Machine-learning estimates, not calculations

formula & symmetry & system & functional & remark & result \\
\hline
alpha-alumina & - & pair made of aluminum-site tungsten and aluminum-site tin (W_Al–Sn_Al) & ML-estimated HSE06 & - & binding energy E_b (energy released on pairing) for Sn_Al^{•} + W_Al^{•••} -> (Sn_Al-W_Al)^{••••} -1.41 eV \\
ceria (CeO2) & Fm-3m & pair made of a sodium interstitial and the oxygen vacancy (Na_i–V_O) & ML-predicted HSE06 & - & binding energy E_b (energy released on pairing) for neutral pair from neutral constituents 0.55 eV \\
4H-silicon carbide & - & pair made of silicon-site germanium and carbon-site germanium (Ge_Si–Ge_C) & estimated HSE06 & shallow levels aren't counted & (+1/0) level relative to the valence band maximum 0.37 eV \\
monoclinic zirconia & P2_1/c & pair made of zirconium-site strontium and zirconium-site tin (Sr_Zr–Sn_Zr) & ML-HSE06 & - & binding energy E_b (energy released on pairing) for Sn_Zr′′ + Sr_Zr′′ -> (Sn_Zr-Sr_Zr)′′′′ -0.51 eV \\
alpha-quartz germanium dioxide & P3_121 & pair made of germanium-site yttrium and germanium-site titanium (Y_Ge–Ti_Ge) & ML-predicted HSE06 & - & binding energy E_b (energy released on pairing) for Ti_Ge^{×} + Y_Ge′ -> (Ti_Ge-Y_Ge)′ 0.14 eV \\
silicon-I & - & pair made of substitutional palladium and substitutional nickel (Pd_Si–Ni_Si) & estimated HSE06 & - & binding energy E_b (energy released on pairing) for Ni_Si^{×} + Pd_Si^{•} -> (Ni_Si-Pd_Si)^{•} 1.15 eV \\
ferroelectric orthorhombic hafnium oxide & - & pair made of a nickel interstitial and hafnium-site zirconium (Ni_i–Zr_Hf) & ML-estimated HSE06 & - & binding energy E_b (energy released on pairing) for Zr_Hf^{×} + Ni_i^{×} -> (Zr_Hf-Ni_i)^{×} 0.12 eV \\
C-type Y2O3 & - & yttrium-site manganese paired with an yttrium antisite on the oxygen site & estimated HSE06 & - & binding energy E_b (energy released on pairing) for neutral pair from neutral constituents 3.84 eV \\
rhombohedral lanthanum aluminate & R-3c & pair made of a vanadium interstitial and a lithium interstitial & estimated HSE06 & - & binding energy E_b (energy released on pairing) for Li_i^{•} + vanadium_i^{••} -> (Li_i-vanadium_i)^{•••} -0.12 eV \\
diamond-cubic Ge & Fd-3m & Pt on Ge's site next to interstitial N & estimated HSE06 & - & binding energy E_b (energy released on pairing) for Fermi level at the valence band maximum 0.95 eV \\
wurtzite GaN & P63mc & Cu on Ga's site next to Y on Ga's site & ML-estimated HSE06 & - & binding energy E_b (energy released on pairing) for Fermi level at the conduction band minimum 0.13 eV \\
hexagonal lanthanum oxide & P-3m1 & pair made of a carbon interstitial and oxygen-site nitrogen (C_i–N_O) & estimated HSE06 & shallow levels aren't counted & (+3/+1) level's depth below the conduction band minimum 2.26 eV \\
zircon (ZrSiO4) & - & pair made of zirconium-site germanium and silicon-site gallium (Ge_Zr–Ga_Si) & ML-estimated HSE06 & - & binding energy E_b (energy released on pairing) for Ga_Si^{×} + Ge_Zr^{•} -> (Ga_Si-Ge_Zr)^{•} 0.41 eV \\
β-gallium oxide & - & pair made of gallium-site zinc and gallium-site lanthanum (Zn_Ga–La_Ga) & ML-predicted HSE06 & - & binding energy E_b (energy released on pairing) for La_Ga^{×} + Zn_Ga^{×} -> (La_Ga-Zn_Ga)^{×} 0.33 eV \\
anatase titanium dioxide & I4_1/amd & pair made of titanium-site indium and titanium-site barium (In_Ti–Ba_Ti) & estimated HSE06 & - & binding energy E_b (energy released on pairing) for Fermi level at the conduction band minimum -0.13 eV \\
wurtzite aluminum nitride & P6_3mc & pair made of a vanadium interstitial and nitrogen-site iodine & ML-predicted HSE06 & - & binding energy E_b (energy released on pairing) for I_N^{••} + vanadium_i^{••} -> (I_N-vanadium_i)^{••••} -1.51 eV \\